Estimates for ideal, clean interfaces

- Co-terminated CoSi (111)/Pt (111) interface: estimated r2SCAN+rVV10 (remark: this method has passed no lab check, and failed one on pairs that react) ideal work of separation 3.84 J/m²